These calculated values have been blurred a little, so none is exact

Compound & Space group & Case & Method & Remark & Result \\
\hline
ZnTe & F-43m & vacancy-mediated phosphorus diffusion, zinc-blende, on Te's site, paired with a vacancy of Te, charge -1 & approximate HSE06 & - & migration barrier (in all three dimensions) 2.91 eV \\
hexagonal BN & - & vacant B site and the Al_B substitutional defect side by side & approximate HSE06 & Al_B–v_B(0) has rearranged away from the named sites; v_B can rearrange into a lower defect & charge-conserving binding energy for Al_B(0) + v_B(0) → Al_B–v_B(0) 2.28 eV \\
m-HfO2 & - & Al-on-Hf substitution and Nb substituting for Hf side by side & approximate HSE06 & - & ε(-1/-2) measured down from the conduction band edge 0.8 eV \\
wurtzite AlN & P63mc & nearest-neighbour pair of Ca at a site normally held by Al and substitutional Ca on the Al site & approximate HSE06 & - & ε(+1/0) referenced to the valence band edge 0.44 eV \\
ZrO2 & P21/c & vacancy-mediated titanium diffusion, monoclinic, on Zr's site, paired with a vacancy of Zr, charge -4 & approximate r2SCAN & - & migration barrier (along [0 0 1]) 2.1 eV \\
hexagonal La2O3 & P-3m1 & Al on La's site next to interstitial H & approximate HSE06 & - & pair binding energy (Al_La(0) + H_i(+1) → Al_La–H_i(+1)) 0.66 eV \\
zinc-blende GaP & - & 0 state of Si_i & approximate r2SCAN & - & migration barrier (in all three dimensions) 0.99 eV \\
hafnon, HfSiO4 & - & Si-on-Hf substitution and the F-on-O substitution side by side & approximate HSE06 & - & binding energy at E_F = mid-gap 0.85 eV \\